Properties predicted by machine learning for materials that may not exist

| formula | symmetry | method | remark | result |
|---|---|---|---|---|
| tetragonal AlSiSe<sub>4</sub> | I-42m | ML-r2SCAN+rVV10 | - | B<sub>0</sub> 24.4 GPa |
| monolayer h-BN on ZrSiSe | - | ML-r2SCAN+rVV10 | - | unrelaxed work of separation W<sub>sep</sub> 0.27 J/m2 |
| Sn4PdPt4Au3 | I4/mmm | ML-r²SCAN | - | plasma energy 5.62 eV |
| tungsten(110) in contact with polar orthorhombic hafnia-type zirconia(110) | - | ML-r2SCAN+rVV10 with HSE06 band edges | - | n-type barrier height 1.67 eV |
| triclinic Li<sub>6</sub>Bi<sub>8</sub>O<sub>22</sub>(O<sub>2</sub>) | P-1 | ML-HSE | - | predicted energy gap 1.74 eV |
| melt-quenched amorphous SiSeS (atomic ratio Si:Se:S = 60:29:11) | - | ML-r2SCAN+D3 | a learned potential made the glass | predicted bandgap energy with band tails omitted 1.80 eV |
| hafnium nitride (100)/monolayer molybdenum diselenide junction | - | ML-r2SCAN+rVV10 | - | unrelaxed work of separation W<sub>sep</sub> 1.35 J/m2 |
| In<sub>0.8125</sub>Ga<sub>0.1875</sub>As/Al<sub>0.375</sub>Ga<sub>0.625</sub>As<sub>0.1875</sub>Sb<sub>0.8125</sub> interface, (001) orientation, at the in-plane lattice constant of InAs | - | ML-HSE06 with spin–orbit coupling | this method failed a lab check | conduction-band edge of Al<sub>0.375</sub>Ga<sub>0.625</sub>As<sub>0.1875</sub>Sb<sub>0.8125</sub> above that of In<sub>0.8125</sub>Ga<sub>0.1875</sub>As 1.05 eV |